None of the values below was calculated or measured; each is a machine-learned estimate of what the named method would yield. Some random noise has been added.

Evaluating the separation energy per unit area (after relaxation, impurity kept on the side that minimizes the energy) for an overlayer of W(110) on YF3(001) (β-YF3 structure) with Cl at 1/4 monolayer coverage at the buried interface (remark: not checked against measurements) with ML-r2SCAN gives 0.0 J/m2.
System: CuAu(101) on Hf-ended aluminium diboride-type HfB2(0001) with 1.2e15 Al atoms per square centimetre trapped beneath the film (remark: not checked against measurements); functional: ML-r2SCAN; impurity-modified work of separation: 2.73 J/m².
System: the Mg(0001)/YOF(0001) (rhombohedral oxyfluoride structure) interface with S at a coverage of 1.11 ML (remark: not checked against measurements); functional: ML-r2SCAN; relaxed work of separation (impurity left on the energetically preferred surface): 0.00 J/m².
System: the Ag(001)-on-Sr-ended orthorhombic perovskite-type SrHfO3(010) interface carrying C at an areal density of 12.0 nm^-2 (remark: this method failed a lab check: a work of adhesion's change between two substrates); functional: ML-r2SCAN+rVV10; work of separation: 1.1 J/m2.
If you need the film-substrate work of separation (including relaxation, with the impurity remaining on the surface where it is more stable) for Ni(001)/In2O3(110) (bixbyite structure) with C at 0.67 monolayer coverage between film and substrate (remark: not checked against measurements), ML-r2SCAN gives 1.27 J/m2.
For reference, the ML-r2SCAN relaxed film-substrate work of separation for Pd(111) on wurtzite-type ZnO(10-10) with 4.0 atoms of B per square nanometre trapped beneath the film (remark: not checked against measurements) is 2.0 J/m².
The short answer is that the ML-r2SCAN+rVV10 relaxed work of separation (impurity left on the energetically preferred surface) for Ca(111)/TiSi(210) (FeB structure) with 4.1 atoms/nm² of Si between film and substrate (remark: this method has passed no lab check, and failed one on pairs that react) is 1.50 J/m².
According to ML-r2SCAN+rVV10, the impurity-modified work of separation for an interface holding a sheet density of 1.3e15 O atoms per cm² between Mo(110) and La2O3(0001) (A-type sesquioxide structure) (remark: this method failed a lab check: a work of adhesion's change between two substrates) equals 1.4 J/m2.
The ML-r2SCAN+rVV10 functional places the relaxed work of adhesion for the Sn(100)/rock salt-type SrO(110) stack with P at 5.4 atoms per nm² between the layers (remark: this method failed a lab check: a work of adhesion's change between two substrates) at about 1.0 J/m2.
Estimated work of separation (relaxed separated slabs minus the joined interface, per unit area, with the impurity on its preferred side) for the interface between Os(0001) and CaF2(111) (fluorite structure) containing 3.4e14 atoms/cm² of B (remark: not checked against measurements) (ML-r2SCAN): about 0.6 J/m².
Applied to the Ir(111)/Sr2TiO4(001) (K2NiF4 structure) interface with 6.0 F atoms per square nanometre (remark: this method failed a lab check: a work of adhesion's change between two substrates), ML-r2SCAN+rVV10 gives the work of separation (relaxed separated slabs minus the joined interface, per unit area, with the impurity on its preferred side) as 1.4 J/m2.
Entry for TiN(001) deposited over 9.3 B atoms per square nanometre on rock salt-type HfC(001) (remark: not checked against measurements): ML-r2SCAN relaxed interfacial work of separation = 1.4 J/m2.
For Pd(111) on sinoite-type Si2N2O(110) with Mg at a dose of 9.9e14 cm^-2 between them (remark: this method failed its lab check), the ML-r2SCAN+rVV10 relaxed work of separation (impurity left on the energetically preferred surface) is 2.1 J/m2.
ML-r2SCAN predicts the relaxed separation work for V(110) deposited over Mg at 10.1 atoms per nm² on bixbyite-type Y2O3(110) (remark: not checked against measurements) to be 1.1 J/m².
Note on the Cr(110)-on-rock salt-type VN(110) interface carrying a sheet density of 4.2e14 Zr atoms per cm² (remark: this method has passed no lab check, and failed one on pairs that react): film-substrate work of separation (including relaxation, with the impurity remaining on the surface where it is more stable) with ML-r2SCAN+rVV10 is 2.5 J/m2.
This section concerns the Fe(110)/rutile-type ZnF2(110) junction incorporating 9.7e14 B atoms per square centimetre (remark: not checked against measurements), whose relaxed work of adhesion in ML-r2SCAN is 0.1 J/m2.
